Approximate values from a learned model for real and hypothetical materials (not simulated directly)

We ran ML-r²SCAN+rVV10 with HSE06 band edges on a C-for-P substitution (C_P) in K5AuP2 (P63/mmc, hexagonal) (in the growth that favours it most) (remark: further charges may be stable) and found that its defect formation energy at mid-gap is 3.44 eV.
We ran ML-DFT-r2SCAN on SrIn2Bi3 (Cmcm) and found that its predicted band-gap energy is 0.00 eV.
We ran ML-r²SCAN+rVV10 with HSE06 band edges on Os(0001) on top of Zr-terminated CaZrO3(010) (orthorhombic perovskite structure) and found that its Schottky barrier height for electrons is 2.52 eV.
When amorphous Sb0.09Te0.49S0.42 is calculated with ML-r²SCAN+rVV10 (remark: a learned potential made the glass), the modulus of elasticity is 17.8 GPa.
When the (010) surface of NaGdIr4S8 (Pmn21, orthorhombic) is calculated with ML-DFT-r2SCAN, the ionization potential is 3.68 eV.
We ran ML-DFT-r2SCAN on the (101) surface of LiSrSb (Pnma, orthorhombic) and found that its surface energy per unit area is 0.66 J/m^2.
We ran ML-r²SCAN+rVV10 with HSE06 band edges on tetragonal AgInTe2(001) deposited on hexagonal Si3N4(10-10) and found that its band offset VBM(AgInTe2) − VBM(Si3N4) is 1.73 eV.
We ran ML-r²SCAN+rVV10 with HSE06 band edges on P-3m1 SnSe2(0001) on I-42d CuGaS2(110) and found that its band offset VBM(SnSe2) − VBM(CuGaS2) is -0.43 eV.